# Values estimated by a neural network for materials that may not exist (not calculations)

With ML-r2SCAN+rVV10 with HSE06 band edges, we obtain for VN(100) (Fm-3m) on MoTe<sub>2</sub>(0001) (P6<sub>3</sub>/mmc) (remark: this method failed a lab check) a Φ<sub>Bn</sub> of 0.16 eV.
With ML-r2SCAN+rVV10 with HSE06 band edges, we obtain for Dy(10-10) (P6<sub>3</sub>/mmc) on Cu<sub>2</sub>MgSiS<sub>4</sub>(110) (Pmn2<sub>1</sub>) (remark: this method failed a lab check; 4f levels left out) a Φ<sub>Bn</sub> of 1.22 eV.
Calculations on TiAl(001) (P4/mmm) on YF<sub>3</sub>(010) (Pnma) with ML-r2SCAN+rVV10 with HSE06 band edges (remark: this method failed a lab check) yield a Φ<sub>Bn</sub> of 2.82 eV.
Calculations on IrO<sub>2</sub>(110) (P4<sub>2</sub>/mnm) on KAlF<sub>4</sub>(001) (P4/mbm) with ML-r2SCAN+rVV10 with HSE06 band edges (remark: this method failed a lab check) yield a Φ<sub>Bn</sub> of 5.58 eV.